Rough figures, taken from calculations and perturbed at random

| formula | space group | case | functional | remark | result |
|---|---|---|---|---|---|
| α-quartz GeO2 | P3_121, No. 152 | nearest-neighbor Vac_{O}–Si_{Ge} pair | approximate HSE06 | Si_Ge–v_O(+2) may not be converged | binding energy (positive if they attract) (Fermi level at the host's own trapped hole's level) -0.11 eV |
| 4H-SiC | - | nearest-neighbor B_{Si}–B_{C} pair | approximate HSE06 | - | binding energy (positive if they attract) (Fermi level at the valence band's top) 1.96 eV |
| monoclinic HfO2 | - | nearest-neighbor Ca_{Hf}–C_{O} pair | approximate HSE06 | - | binding energy (positive if they attract) (C_O(+2) + Ca_Hf(-2) → C_O–Ca_Hf(0)) 1.54 eV |
| wurtzite AlN | P63mc | Ge on Al's site next to Y on Al's site | approximate HSE06 | the host may rearrange around Ge_Al–Y_Al(-2); some electrons of Ge_Al–Y_Al(-2) may be the host's own; a lower state of Ge_Al–Y_Al(-2) may be missing | binding energy (positive if they attract) (Fermi level at the conduction band's bottom) 0.02 eV |